Ir4RhSeSi4Zn2 (No. 51)
functional: ML-r²SCAN+rVV10
average volume per atom: 15.0 Å³/atom